crystal & symmetry & method & electron effective mass [electron masses] \\
\hline
Ba4Cu3O7 & I-43m & ML-DFT-r2SCAN & 3.7 \\